Calculated results with some random noise added

[approximate DFT-HSE06] TiO2 (space group I41/amd), Cl migration by the vacancy mechanism, anatase, on O's site, paired with a vacancy of O, charge +3 (remark: The r2SCAN search in 96 sites also met a path whose top is at only about 1.5 eV): migration barrier (in all three dimensions) = 1.79 eV